{"compound": "BiPO3", "space_group": "P21/c", "system": "(010) surface", "method": "ML-r2SCAN meta-GGA", "adsorption energy of F by r2SCAN [eV]": 0.19}
{"compound": "orthorhombic iron disilicide", "space_group": "Cmcm, No. 63", "system": "migration of the Si vacancy, path: the easiest", "method": "ML-r2SCAN on a learned potential's paths", "migration barrier [eV]": 0.61}
{"compound": "rhombohedral AlAsMg3(11-20) surface", "space_group": "R3m, No. 160", "method": "ML-r2SCAN+rVV10", "surface energy [J/m²]": 0.73}
{"compound": "triclinic RbPTeO5(100) surface", "space_group": "P-1, No. 2", "system": "from the bulk band edges", "method": "ML-r2SCAN meta-GGA", "ionization energy [eV]": 5.88}
{"compound": "tetragonal Zr2GaPd", "space_group": "P4/mmm, No. 123", "method": "ML-r2SCAN meta-GGA", "plasma frequency [eV]": 4.93}
{"compound": "amorphous Ge12Sb6Te62Se20", "method": "ML-r2SCAN+rVV10", "remark": "a learned potential made the glass", "formation energy [eV/atom]": 0.02}
{"compound": "Sr4Si2O7F2", "space_group": "P21/c", "method": "ML-r2SCAN meta-GGA", "formation energy [eV per atom]": -3.47}
{"compound": "a-(SiO2)0.684(B2O3)0.191(Al2O3)0.125", "method": "ML-r2SCAN+rVV10", "remark": "a learned potential made the glass", "formation energy [eV/atom]": -2.87}
{"compound": "monoclinic La2BaTe3", "space_group": "P2_1/m, No. 11", "method": "ML-r2SCAN+rVV10", "formation energy [eV per atom]": -1.88}
{"compound": "InAsP (P fraction 0.0625)/InAlAs (In fraction 0.8125) heterostructure, (001) orientation, at the in-plane lattice constant of InAs", "method": "ML-HSE06 + spin-orbit coupling", "remark": "this method failed a lab check", "electron barrier from the first layer into the second [eV]": 0.21}
{"compound": "BaAuScS3", "space_group": "P21/m", "method": "ML-r2SCAN meta-GGA", "bulk modulus [GPa]": 57}
{"compound": "Fm-3m LiF(100) on Fd-3m CoAl2O4(111)", "method": "ML-r2SCAN+rVV10", "remark": "this method failed a lab check", "work of separation [J/m²]": 0.76}